Machine-learning estimates, not calculations

| Compound | Functional | Work of separation [J/m²] |
|---|---|---|
| P213 PtAl(110) on Pnma Ni2Si(100) | estimated r²SCAN+rVV10 | 3.63 |
| cubic GeTe(110)/cubic CsH(100) | estimated r²SCAN+rVV10 | 0.3 |
| fcc Al(111)/tetragonal MoO₂(100) | estimated r²SCAN+rVV10 | 2.53 |
| Pnma NiGe(011) on P63/mmc Co(10-10) | estimated r²SCAN+rVV10 | 2.89 |